Estimates for ideal, clean interfaces

formula	theory	remark	result
Cmcm CaAg(001) on P63/mmc NiAs(10-10)	estimated r²SCAN+rVV10	-	interface separation energy 1.97 J/m²
film of rock-salt SrPo(100) on cubic BaO(100)	estimated r²SCAN+rVV10	-	interface separation energy 0.49 J/m²
film of face-centered cubic Th(100) on tetragonal CuInSe2(110)	estimated r²SCAN+rVV10	this method failed a lab check: work of separation	interface separation energy 2.23 J/m²
P63/mmc Mo2GaC(0001) on P-31c Ti6O(10-10)	estimated r²SCAN+rVV10	-	interface separation energy 4.7 J/m²
film of monoclinic XeF4(10-2) on cubic ZnSe(110)	estimated r²SCAN+rVV10	-	interface separation energy 0.67 J/m²
film of cubic Mo3Ga(110) on cubic CdS(110)	estimated r²SCAN+rVV10	this method failed a lab check: work of separation	interface separation energy 2.46 J/m²
film of tetragonal Sn(110) on H-phase Ti2AlN(0001)	estimated r²SCAN+rVV10	-	interface separation energy 3.18 J/m²
Mo(110) on Pb-ended PbTiO3(100) (tetragonal perovskite structure)	estimated r²SCAN+rVV10	this method failed a lab check: a work of adhesion's change between two substrates	work of interfacial separation per unit area 1.18 J/m²
interface between Sc(0001) and GaN(10−10) (wurtzite type)	estimated r²SCAN+rVV10	this method failed its lab check	work of interfacial separation per unit area 3.14 J/m²
film of B1 ErAs(100) on cubic TiW(100) [bcc (100)]	estimated r²SCAN+rVV10	-	interface separation energy 2.36 J/m²
film of monoclinic MoO2(010) on tetragonal TaO2(100)	estimated r²SCAN+rVV10	-	interface separation energy 3.19 J/m²
R-3m Bi(01-12) on C2/c GdNbO4(010)	estimated r²SCAN+rVV10	this method failed a lab check: work of separation	interface separation energy 0.33 J/m²